{"compound": "tetragonal Li2U3V2O15", "space_group": "I4_1/amd", "method": "ML-r²SCAN", "hole eff. mass (ab plane) [m₀]": 11.3}
{"compound": "trigonal NaCoCaH6", "space_group": "P312", "method": "ML-r²SCAN", "hole eff. mass (ab plane) [m₀]": 31.0}
{"compound": "trigonal TlAgCaCl6", "space_group": "P312", "method": "ML-r²SCAN+rVV10", "hole eff. mass (ab plane) [m₀]": 3.5}
{"compound": "rhombohedral Sn3CdF8", "space_group": "R-3m", "method": "ML-r²SCAN+U+rVV10", "hole eff. mass (ab plane) [m₀]": 2.46}
{"compound": "tetragonal KLu(BH4)4", "space_group": "I4_1/a", "method": "ML-r²SCAN", "hole eff. mass (ab plane) [m₀]": 8.1}
{"compound": "rhombohedral K3Sc3TcSe8", "space_group": "R-3m", "method": "ML-r²SCAN", "hole eff. mass (ab plane) [m₀]": 0.61}
{"compound": "tetragonal Ra3Sm2O5S", "space_group": "P4/mmm", "method": "ML-r²SCAN", "hole eff. mass (ab plane) [m₀]": 1.14}
{"compound": "hexagonal Mg19C3N7S2I", "space_group": "P6_3/mmc", "method": "ML-r²SCAN", "hole eff. mass (ab plane) [m₀]": 2.37}
{"compound": "hexagonal Na3TmGe2O7", "space_group": "P6_3/mmc", "method": "ML-r²SCAN", "hole eff. mass (ab plane) [m₀]": 1.95}
{"compound": "rhombohedral BaCd4O8", "space_group": "R-3m", "method": "ML-r²SCAN+U", "hole eff. mass (ab plane) [m₀]": 2.05}
{"compound": "rhombohedral LaV2Br8Cl", "space_group": "R32", "method": "ML-r²SCAN+U+rVV10", "hole eff. mass (ab plane) [m₀]": 8.7}
{"compound": "tetragonal Rb2PuI5Cl", "space_group": "I4mm", "method": "ML-r²SCAN+rVV10", "hole eff. mass (ab plane) [m₀]": 1.30}